Within ML-r2SCAN with hybrid band edges, an Er0.7Si0.3O1.65 gate dielectric on Si (remark: a learned potential made the glass; this method failed a lab check; 4f levels left out) is found to have a conduction band offset (CBO, Er0.7Si0.3O1.65 relative to Si) of 1.98 eV.
Within ML-r2SCAN+rVV10 with HSE06 band edges, R-3m KNdS2(10-14) on R-3m KLuS2(10-11) (remark: 4f levels left out) is found to have a hole barrier from KNdS2 into KLuS2 of 0.13 eV.
Within ML-r2SCAN+rVV10, amorphous Sr54S28H18 oxide (remark: a learned potential made the glass) is found to have an elastic modulus of 47.7 GPa.
Within ML-r2SCAN+rVV10, glassy tantalum hafnium oxide (Hf/(Ta+Hf) = 0.24) (remark: a learned potential made the glass) is found to have an elastic modulus of 101 GPa.
Within ML-HSE06, Ba2Sc4Si8SnGe9 (Pm) is found to have a predicted electronic band gap of 0.00 eV.
Within ML-HSE06, Na2VMnH6 (Fm-3m) is found to have a predicted electronic band gap of 2.22 eV.
Within ML-r²SCAN, (Ce,Ho)O_x-inserted amorphous SiO2/HfO2 (inserted cations: 50% Ce, 50% Ho) (remark: a learned potential made the glass; this method failed a lab check; the HfO2 is largely crystalline) is found to have a threshold voltage shift of -0.425 V.
Within ML-r2SCAN+U and HSE06, In4Ta2O13 (P1) is found to have a static relative permittivity of 17.3.